# Approximate values from a learned model for materials that may not exist (not calculations)

crystal	symmetry	case	theory	remark	result
Fe₂Ag₃Al	#164	-	ML-r²SCAN	-	plasma frequency ωp 5.75 eV
BaMgNiF₇	#14	-	ML-r2SCAN+U	-	mh* 11.9 mₑ
Al₄GeO₈	#12	substitutional Co impurity at the Al site	ML-r2SCAN with HSE06 band edges	further charges may be stable	(-/0) charge transition level above the VBM 3.47 eV
Sc2O3	Ia-3	Te on O's site	ML-r²SCAN	further charges may be stable	(-/0) charge transition level above the VBM 4.55 eV
S₄H₆N₇NaO₂	#14	vacant H site	ML-HSE	further charges may be stable	(-/0) charge transition level above the VBM 2.17 eV
(101) SiIr surface	#123	-	ML-r²SCAN	-	WF 5.00 eV
PuCuGaH	#129	-	ML-GGA-PBEsol	-	G-modulus 50 GPa
Na₃La₃ZrSe₈	#166	-	ML-HSE	-	estimated energy band gap 2.37 eV